Surrogate-model predictions

P63/mmc Re(0001) on F-43m BeTe(111)A | surrogate r²SCAN+rVV10 (remark: this method failed a lab check: work of separation) | interfacial work of separation 2.02 J m-2
SrS(100) covered by Mo2N(001) | surrogate r²SCAN+rVV10 (remark: this method failed a lab check: work of separation) | interfacial work of separation 1.05 J m-2
Mg2Si(111) covered by SrMg(111) | surrogate r²SCAN+rVV10 (remark: this method failed a lab check: work of separation) | interfacial work of separation 1.1 J m-2
P-3m1 Sc2C(0001) on P-31c Ti6O(0001) | surrogate r²SCAN+rVV10 | interfacial work of separation 3.15 J m-2
P63/mmc TlInS2(10-12) on F-43m ZnS(110) | surrogate r²SCAN+rVV10 | interfacial work of separation 0.61 J m-2
Ge2As2Te5(0001) covered by RuB2(100) | surrogate r²SCAN+rVV10 (remark: this method failed a lab check: work of separation) | interfacial work of separation 1.07 J m-2
LaMg(110) covered by VH2(111) | surrogate r²SCAN+rVV10 | interfacial work of separation 1.96 J m-2
AcH2(111) covered by TiSi2(010) [Cmcm] | surrogate r²SCAN+rVV10 | interfacial work of separation 2.06 J m-2
Pm-3n V3Ge(100) on Im-3m Nb(110) | surrogate r²SCAN+rVV10 | interfacial work of separation 4.51 J m-2
HfSiO4(101) covered by MgAg(110) | surrogate r²SCAN+rVV10 (remark: this method failed a lab check: work of separation) | interfacial work of separation 1.65 J m-2
CoAl(110) covered by Ru(10-11) | surrogate r²SCAN+rVV10 | interfacial work of separation 4.83 J m-2
Pnma AlO2H(100) on Pbcn AlTaO4(001) | surrogate r²SCAN+rVV10 | interfacial work of separation 2.09 J m-2
P63/mmc Hf2S(0001) on Ibam SiSe2(110) | surrogate r²SCAN+rVV10 (remark: this method failed a lab check: work of separation) | interfacial work of separation 2.14 J m-2
P-6m2 MoC(10-10) on F-43m InP(110) | surrogate r²SCAN+rVV10 (remark: this method failed a lab check: work of separation) | interfacial work of separation 1.69 J m-2
CdCN2(01-12) covered by GdAlO3(100) | surrogate r²SCAN+rVV10 | interfacial work of separation 1.23 J m-2
Rh(001) on top of Ga2O3(0001) (corundum structure) | surrogate r²SCAN+rVV10 (remark: this method failed a lab check: a work of adhesion's change between two substrates) | interfacial work of separation 1.54 J m-2
Ag2SeO4(011) covered by BP(110) | surrogate r²SCAN+rVV10 | interfacial work of separation 0.97 J m-2
WN(0001) covered by PtSe2(0001) | surrogate r²SCAN+rVV10 | interfacial work of separation 1.95 J m-2
Pm-3m TmAu(100) on R-3c LaCuO3(01-12) | surrogate r²SCAN+rVV10 | interfacial work of separation 6.45 J m-2
MgAs4(100) covered by LaRh2(100) | surrogate r²SCAN+rVV10 (remark: this method failed a lab check: work of separation) | interfacial work of separation 2.56 J m-2
TiAl(110) covered by NbIr3(111) | surrogate r²SCAN+rVV10 | interfacial work of separation 4.67 J m-2
Cmcm FeAl6(100) on Fd-3m NdMg2(110) | surrogate r²SCAN+rVV10 | interfacial work of separation 2.41 J m-2
tetragonal GeO2(100) covered by V(100) | surrogate r²SCAN+rVV10 (remark: this method failed a lab check: work of separation) | interfacial work of separation 5.16 J m-2
Ti(0001) on WSi-ended W5Si3(110) (W5Si3 structure) | surrogate r²SCAN+rVV10 (remark: this method has passed no lab check, and failed one on pairs that react) | interfacial work of separation 5.01 J m-2